Estimates from a network trained on simulations for materials that may not exist

With ML-r2SCAN+rVV10, we obtain for Na2USn2O6 in C2/m an estimated electronic band gap Eg with SOC included of 1.03 eV. With ML-DFT-HSE06, we obtain for LiZn2PSe in P63/mmc an estimated electronic band gap Eg with SOC included of 1.94 eV. Calculations on cubic CuRuSc2 in Fm-3m with ML-DFT-r2SCAN yield an estimated electronic band gap Eg with SOC included of 0.00 eV. Calculations on orthorhombic SnZrHf2 in Cmcm with ML-DFT-r2SCAN yield an estimated electronic band gap Eg with SOC included of 0.00 eV.